Approximate values from a learned model for possibly hypothetical materials:

| Compound | Space group | Case | Functional | Result |
|---|---|---|---|---|
| langbeinite-type K2Mg2Be3F12 | - | - | ML-DFT (r2SCAN) | splitting between the lowest and second-lowest conduction bands 1.39 eV |
| monoclinic BaNa2CuF6 | P21/c | - | ML-DFT (r2SCAN) | elastic constant C33 77 GPa |
| La3IrRh2Al3 | P-62m | - | ML-DFT (r2SCAN) | R at λ = 450 nm 50.4 % |
| KVF3 | Pnma | - | ML-hybrid DFT (HSE06) | refractive index 1.481 |
| ZnMgAl4 | Immm | - | ML-DFT (r2SCAN) | ε2^inter(1.5 eV) 32.6 |
| tetragonal Zn5Au2Bi | I4/mmm | - | ML-DFT (r2SCAN) | product of resistivity and electron mean free path along the most favourable axis 9.8 ×10⁻¹⁶ Ω m² |
| triclinic Bi2ZnO4 | P-1 | - | ML-DFT (r2SCAN) | atomisation energy per atom 3.84 eV/atom |
| rhombohedral Ba4MgO6 | R-3c | 300 K | ML-r2SCAN+U | median mean free path Λ of thermal energy carriers 17.0 nm |